| crystal | symmetry | theory | predicted band gap [eV] |
|---|---|---|---|
| GaK3S2 | C2/m | ML-HSE06 | 2.31 |
| Ba4Bi2Se | I-42d | ML-HSE06 | 1.35 |
| Li2BeGeTeSe3 | Pc | ML-HSEsol | 2.34 |
| Co7CrO12 | C2/c | ML-HSE06 | 2.91 |
| Ga2S6Sr3 | P-1 | ML-HSE06 | 3.60 |
| MgAlSnN3 | P21 | ML-HSE06 | 3.12 |
| C10H18O10Ca | P-1 | ML-HSE06 | 5.85 |
| Ac2Mg3O16S2Se | Pnma | ML-DD-r2SCANH with spin-orbit coupling | 8.02 |